Estimates for ideal, clean interfaces

{"compound": "P6_3/mmc WB2(10-12)/P6_3/mmc V2AlC(0001) junction", "method": "ML-r2SCAN+rVV10", "interfacial work of separation [J/m2]": 5.21}
{"compound": "P-6m2 MoP(10-10)/P6_3/mmc YCuO2(10-10) junction", "method": "ML-r2SCAN+rVV10", "remark": "this method failed a lab check: work of separation", "interfacial work of separation [J/m2]": 0.93}
{"compound": "Fm-3m Cu(111)/Pm-3m Cu3Au(110) junction", "method": "ML-r2SCAN+rVV10", "interfacial work of separation [J/m2]": 3.05}
{"compound": "Pnma PdSi(011)/Cmc2_1 Cs2Se3(110) junction", "method": "ML-r2SCAN+rVV10", "remark": "this method failed a lab check: work of separation", "interfacial work of separation [J/m2]": 0.85}
{"compound": "F-43m ZnS(110)/F-43m SiC(110) junction", "method": "ML-r2SCAN+rVV10", "interfacial work of separation [J/m2]": 1.55}
{"compound": "I4122 CdAs2(100) on R3m MoS2(0001)", "method": "ML-r2SCAN+rVV10", "interfacial work of separation [J/m2]": 0.41}
{"compound": "Fm-3m Cs2GeF6(110) on F-43m InSb(110)", "method": "ML-r2SCAN+rVV10", "interfacial work of separation [J/m2]": 0.3}
{"compound": "Pm-3m CsPbBr3(110)/I-42d CdGeAs2(110) junction", "method": "ML-r2SCAN+rVV10", "interfacial work of separation [J/m2]": 0.37}
{"compound": "Fm-3m Rb2PtCl6(100)/Pm-3m Ca3SnO(100) junction", "method": "ML-r2SCAN+rVV10", "interfacial work of separation [J/m2]": 1.28}
{"compound": "Pnma MoGe2(001) on P63/mmc Nb2AlC(0001)", "method": "ML-r2SCAN+rVV10", "interfacial work of separation [J/m2]": 4.24}
{"compound": "P63/mcm Y5Si3(0001) on P63/mmc Nb2GaC(0001)", "method": "ML-r2SCAN+rVV10", "interfacial work of separation [J/m2]": 3.65}
{"compound": "Fm-3m NdS(100)/F-43m AlP(100) junction", "method": "ML-r2SCAN+rVV10", "remark": "this method failed a lab check: work of separation", "interfacial work of separation [J/m2]": 1.53}
{"compound": "Pnma LaGaO3(110)/P4_2/mnm TiO2(101) junction", "method": "ML-r2SCAN+rVV10", "interfacial work of separation [J/m2]": 1.55}
{"compound": "Im-3m W(110)/P2/c LuTaO4(010) junction", "method": "ML-r2SCAN+rVV10", "remark": "this method failed a lab check: work of separation", "interfacial work of separation [J/m2]": 1.15}
{"compound": "Pnma SrZnO2(001)/P2_1/c Ag2SiS3(10-1) junction", "method": "ML-r2SCAN+rVV10", "interfacial work of separation [J/m2]": 0.96}
{"compound": "Im-3m Li(111)/Fm-3m SrS(100) junction", "method": "ML-r2SCAN+rVV10", "remark": "this method failed a lab check: work of separation", "interfacial work of separation [J/m2]": 0.65}
{"compound": "Fm-3m CoSi2(110)/P6_3/mcm Nb5N6(0001) junction", "method": "ML-r2SCAN+rVV10", "interfacial work of separation [J/m2]": 2.5}
{"compound": "Pnma PtSi(011)/P-3m1 Ta2C(0001) junction", "method": "ML-r2SCAN+rVV10", "interfacial work of separation [J/m2]": 3.94}
{"compound": "P63/mcm Hf5Si3(10-11) on Pm-3m SrTl(110)", "method": "ML-r2SCAN+rVV10", "interfacial work of separation [J/m2]": 1.82}
{"compound": "I4/mmm ZrAl3(001)/Fm-3m ScSb(100) junction", "method": "ML-r2SCAN+rVV10", "interfacial work of separation [J/m2]": 1.97}
{"compound": "Cmcm CaAg(010)/Pnma Ir2Si(100) junction", "method": "ML-r2SCAN+rVV10", "interfacial work of separation [J/m2]": 2.89}
{"compound": "P63/mcm Ta5N6(0001) on Pnma Ru4Si3(010)", "method": "ML-r2SCAN+rVV10", "interfacial work of separation [J/m2]": 3.16}
{"compound": "Pm-3m LaZn(110) on Cm AlGa3N4(010) [wurtzite (11-20)]", "method": "ML-r2SCAN+rVV10", "remark": "this method failed a lab check: work of separation", "interfacial work of separation [J/m2]": 1.94}
{"compound": "P6/mmm ThNi2(0001)/C2/m TaTe2(20-1) junction", "method": "ML-r2SCAN+rVV10", "interfacial work of separation [J/m2]": 1.78}